Surrogate-model predictions

According to estimated HSE06, a complex of iron at a hafnium site and hafnium at an oxygen site in HfZrO4 (Pc) (an ordered alloy) (remark: shallow levels aren't counted) has a -2/-3 level below the conduction band minimum of 0.48 eV.